amorphous 36.2Al₂O₃-46.2SiO₂-17.7Y₂O₃ (mol%) by ML-r²SCAN (remark: a learned potential made the glass) → formation energy -3.23 eV/atom
(311̄)-oriented monoclinic Nb₄Na₂O₁₁ surface [Cc] by ML-r²SCAN → ionization potential 6.87 eV